| Formula | Space group | Functional | Remark | Result |
|---|---|---|---|---|
| Sm3Ga2 | Pbam, No. 55 | ML-r²SCAN | - | modulus of rigidity (G) 31.8 GPa |
| amorphous 76.2SiO2·18ZrO2·5.8Al2O3 | - | ML-r2SCAN+rVV10 | a learned potential made the glass | density ρ 2.73 g/cm3 |
| TmCuMo2Cl8(010) slab | P2/c, No. 13 | an ML model of the study of adsorption in HSE06+D4 (starting from r2SCAN's structures) | - | E_ads of OH (HSE06+D4) 0.42 eV |
| ZrZnAl | I41/amd, No. 141 | ML-r²SCAN | - | heat of formation -0.49 eV/atom |